Machine-learning estimates, not calculations

With surrogate r2SCAN+rVV10, we obtain for cubic BeS(111)A deposited on trigonal Sm2O2S(0001) a separation work of 1.59 J/m^2.
Calculations on Fe(110)/NbSi2(11−21) with surrogate r2SCAN+rVV10 (remark: this method has passed no lab check, and failed one on pairs that react) yield an ideal work of separation (W_sep) of 4.06 J/m^2.
Calculations on Tl(0001)/C-terminated W2C(110) with surrogate r2SCAN+rVV10 (remark: this method has passed no lab check, and failed one on pairs that react) yield an ideal work of separation (W_sep) of 1.52 J/m^2.
Calculations on tetragonal TiAl(101) deposited on 1T-PtTe2(0001) with surrogate r2SCAN+rVV10 yield a separation work of 1.41 J/m^2.
With surrogate r2SCAN+rVV10, we obtain for monoclinic CuAl(001) deposited on cubic CdS(100) (remark: this method failed a lab check: work of separation) a separation work of 1.79 J/m^2.
With surrogate r2SCAN+rVV10, we obtain for hexagonal Co(0001) deposited on rhombohedral RbSmS2(10-14) (remark: this method failed a lab check: work of separation) a separation work of 1.41 J/m^2.
Calculations on Fm-3m Cu(111) on Im-3m Ir3Ge7(100) with surrogate r2SCAN+rVV10 yield a separation work of 2.4 J/m^2.
Calculations on CrSi2-type NbGe2(10-10) deposited on hexagonal NbN(10-10) with surrogate r2SCAN+rVV10 yield a separation work of 2.04 J/m^2.
With surrogate r2SCAN+rVV10, we obtain for t-HfO2(001) deposited on tetragonal HgI2(001) a separation work of 0.22 J/m^2.
With surrogate r2SCAN+rVV10, we obtain for tetragonal Mo2N(101) deposited on cubic FeSi(110) (remark: this method failed a lab check: work of separation) a separation work of 4.97 J/m^2.
Calculations on Pm-3m TbMg(100) on P213 RhSi(100) with surrogate r2SCAN+rVV10 yield a separation work of 3.17 J/m^2.
With surrogate r2SCAN+rVV10, we obtain for body-centered cubic Na(111) deposited on FeB-type TiB(001) a separation work of 1.43 J/m^2.
With surrogate r2SCAN+rVV10, we obtain for Sn(100)/ScPO4(100) (remark: this method failed a lab check: a work of adhesion's change between two substrates) an ideal work of separation (W_sep) of 0.4 J/m^2.
Calculations on trigonal TiSe2(0001) deposited on orthorhombic Pb3O4(110) with surrogate r2SCAN+rVV10 (remark: this method failed a lab check: work of separation) yield a separation work of 0.33 J/m^2.
Calculations on I4/mcm CuAl2(110) on I4/mmm La2BiO2(101) with surrogate r2SCAN+rVV10 yield a separation work of 1.37 J/m^2.
With surrogate r2SCAN+rVV10, we obtain for Ti(0001)/ZrSiO4(101) (remark: this method failed a lab check: a work of adhesion's change between two substrates) an ideal work of separation (W_sep) of 2.48 J/m^2.